Estimates, from a fitted model

For each compound: ML-estimated highest optical phonon frequency [cm⁻¹]; ML-estimated bulk modulus [gigapascals]; ML-estimated formation energy [eV/atom]
K₀.₀₈Li₀.₉₂AsF₆ 718, 14.2, -2.60
lead(IV) sulfide 471, 56, -0.36
GdFe₃In₄O₁₂ 683, 195, -2.06
SrGd2Se4 (I-43d) 207, 60, -2.18
GeS3Si 580, 20.0, -0.60
Ca4Mg2Mo2WO15 924, 88, -2.79
SrMg₀.₉₃Zn₀.₀₇IrO₄ 745, 152, -2.18
CuIr₆ 220, 307, 0.03
PrIrN₂ 657, 191, -0.81
MnS₂O₄ 1015, 40.5, -1.53
Sr₂BaWO₆ 823, 108, -2.96
K₂C₄O₉ 1720, 23.8, -1.70
NLi₄IO₄ 1163, 34.6, -1.31
Li₂Fe₄SiO₉ 901, 142, -2.11
RbSi₃PO₉ 1266, 70, -2.92
CsBr₀.₇₂Cl₀.₂₈ (Fm3̄m, no. 225) 101, 15.5, -2.15
Sn₃O 271, 51, -0.61
SnGeO4 852, 223, -1.96
Mg₂As₀.₅₄P₁.₄₆O₇ 1211, 112, -2.71
Fe₂.₇₃Ti₀.₂₇O₄ 685, 181, -1.83
Co2H2SO5 2332, 58, -1.30
NaCa₇Si₃O₁₂F₃ 965, 99, -3.48
Ga2PdO4 (Fd-3m) 722, 197, -1.80
Cl₁.₉₈F₀.₀₂O₄ 1133, 10.6, 0.02
Ag₂Mn₃CoO₈ 654, 143, -1.49
K₂NaSc₀.₉Cr₀.₁F₆ (Fm3̄m, no. 225) 538, 45.2, -3.53
Cu₂Sn₂HgF₁₃ 642, 26.9, -2.20
DyGe₃Rh 274, 106, -0.71
SrReH₉ 2084, 26.5, -0.22
Cs₃Nb₃Ge₂O₁₃ 959, 85, -2.50
Sr₅Ge₅O₁₃ 809, 101, -2.57
AlSi₄P₄ 523, 79, -0.32